Estimated by a model fitted to DFT

When a Pm-3m LaSn3 (100)/Pm-3n Mo3Ga (110) junction is calculated with surrogate r2SCAN+rVV10, the work of separation is 3.5 J/m². We ran surrogate r2SCAN+rVV10 on a Pnna BiTaO4 (110)/C2/c LaNbO4 (110) junction and found that its work of separation is 1.3 J/m². We ran surrogate r2SCAN+rVV10 on Im-3m V(100) on I41/amd Sn(101) and found that its work of separation is 2.8 J/m². We ran surrogate r2SCAN+rVV10 on a Fm-3m Cu (111)/Im-3m Mo (110) junction and found that its work of separation is 4.2 J/m². When a P6_3/mmc Hf2S (0001)/P6_3/mmc TlInS2 (0001) junction is calculated with surrogate r2SCAN+rVV10 (remark: this method failed a lab check: work of separation), the work of separation is 0.8 J/m². We ran surrogate r2SCAN+rVV10 on the Ba (110)–BaO (001) (rock salt type) interface (remark: this method failed a lab check: a work of adhesion's change between two substrates) and found that its work of separation is 0.6 J/m². When P63/mmc PtSn(10-11) on P4/mmm Ba2Nb5O9(001) is calculated with surrogate r2SCAN+rVV10, the work of separation is 1.5 J/m². We ran surrogate r2SCAN+rVV10 on a P-3m1 Ta2C (01-11)/P4_2/nmc HfO2 (101) junction (remark: this method failed a lab check: work of separation) and found that its work of separation is 1.8 J/m². We ran surrogate r2SCAN+rVV10 on a Pm-3n Nb3Au (110)/Pm-3m MgPd (110) junction and found that its work of separation is 3 J/m². When an I4/mmm NbGa3 (001)/Pm-3m HoHg (100) junction is calculated with surrogate r2SCAN+rVV10, the work of separation is 3 J/m². When a Pa-3 CuS2 (110)/I4/mcm Co2B (101) junction is calculated with surrogate r2SCAN+rVV10, the work of separation is 2.5 J/m². We ran surrogate r2SCAN+rVV10 on a P-6m2 LiPd (10-10)/Pnnm In4Te3 (010) junction (remark: this method failed a lab check: work of separation) and found that its work of separation is 1 J/m². When Pm-3m YbPd(110) on I-42m Zr3GeO8(001) is calculated with surrogate r2SCAN+rVV10 (remark: this method failed a lab check: work of separation), the work of separation is 2.1 J/m². When an I4/m Ti5Te4 (110)/I4/mmm NbGa3 (101) junction is calculated with surrogate r2SCAN+rVV10, the work of separation is 1.3 J/m². We ran surrogate r2SCAN+rVV10 on a Fd-3m NdMg2 (111)/P-3m1 SrMg2N2 (0001) junction (remark: this method failed a lab check: work of separation) and found that its work of separation is 1.6 J/m². We ran surrogate r2SCAN+rVV10 on a Cmcm FeAl6 (100)/I4/mcm CoSn2 (101) junction and found that its work of separation is 1.8 J/m².